Approximate values from a learned model for known or invented materials (not calculations):

(110) cubic HfCo4Au surface in F-43m
functional: ML-DFT (r2SCAN)
specific surface energy: 2.27 J/m^2

In0.125Al0.8125Ga0.0625Sb/InP heterostructure, pseudomorphic on GaAs(001)
functional: ML-HSE06 with spin–orbit coupling
remark: this method failed a lab check
valence band offset (In0.125Al0.8125Ga0.0625Sb relative to InP): 1.15 eV

PdGa5/CdS(10-10) metal-semiconductor junction
functional: ML-DFT (r2SCAN)
interfacial energy: 0.26 J/m^2

Nb(110) on Ga2O3(010) (β-gallia structure)
functional: ML-r2SCAN+rVV10 with HSE06 band edges
n-type Schottky barrier: 0.52 eV

Al6Zn3Ga2Rh4O in I4/mmm
functional: ML-DFT (r2SCAN)
heat of formation: -0.81 eV atom⁻¹

amorphous Si28C59N13 (at.%, density 2.881 g/cm³)
functional: ML-r2SCAN+rVV10
remark: a learned potential made the glass
Young's modulus of elasticity: 293 GPa

TiH2 on 6H-SiC(000-1)
functional: ML-r2SCAN with HSE06 band edges
remark: this method failed a lab check
n-type Schottky barrier: 0.39 eV

Nb2Se3(10-1) (P21/m)/Ge(100) (Fd-3m) stack
functional: ML-r2SCAN+rVV10
remark: this method failed a lab check
work per unit area to separate the interface into two free surfaces: 0.72 J/m^2

InV2O4 in Fd-3m, (001) surface
functional: ML-BEEF-vdW, on RPBE's structures
CO adsorption energy (BEEF-vdW): -0.73 eV

I-42m Cu2ZnGeS4(103) on I-42d CuGaS2(103), fit 2
functional: ML-r2SCAN+rVV10 with HSE06 band edges
valence band offset (Cu2ZnGeS4 relative to CuGaS2): 0.07 eV

RuO2(100) (P42/mnm)/ZnGa2O4(110) (Fd-3m) stack
functional: ML-r2SCAN+rVV10
remark: this method failed a lab check
work per unit area to separate the interface into two free surfaces: 1.59 J/m^2

tetragonal CsScGeSe4 in I-4
functional: ML-r2SCAN+rVV10
estimated bandgap: 2.32 eV

Sr2Li2SbP in R3m
functional: ML-DFT (r2SCAN)
heat of formation: -1.09 eV atom⁻¹

SrZnO2 in Pnma
functional: ML-DFT (r2SCAN)
remark: without LO-TO splitting
highest optical phonon frequency at Γ: 616 cm^-1

(001) orthorhombic WMnB surface in Fmmm
functional: ML-DFT (r2SCAN)
work function Φ: 4.96 eV

monoclinic NaGePt33S35 in C2/m, neutral vacant Pt site, Pt-rich
functional: ML-r2SCAN+rVV10
E_f: 0.56 eV

monoclinic Cu2GeS3 in Cm
functional: ML-DFT (r2SCAN)
average lattice thermal conductivity κ_L at room temperature without isotope scattering (Boltzmann transport equation, r2SCAN): 6.0 W m-1 K-1

NaBaP in P63/mmc
functional: ML-DFT (r2SCAN)
bulk modulus: 37.6 GPa

TiAl3/AlGaN2(000-1) metal-semiconductor junction
functional: ML-DFT (r2SCAN)
interfacial energy: -0.15 J/m^2

amorphous Nb0.6Y0.19Si0.17Hf0.04O1.715N0.327
functional: ML-r2SCAN+rVV10
remark: a learned potential made the glass
formation energy E_f: -2.83 eV atom⁻¹

amorphous (La2O3)0.351(SrO)0.649
functional: ML-r2SCAN+rVV10
remark: a learned potential made the glass
density (d): 5.28 g/cm^3

amorphous Mg70Sb30 oxynitride with 25% N
functional: an ML model of a learned potential
mass per unit volume: 3.93 g/cm^3

monoclinic Sr3Pd4Sn7 in C2/m, neutral vacant Sn site, Sn-rich
functional: ML-DFT (r2SCAN)
E_f: 1.01 eV

rhombohedral Si5Se(AsSe4)6 in R3m, neutral vacant Se site, Se-rich
functional: ML-DFT (r2SCAN)
E_f: 0.65 eV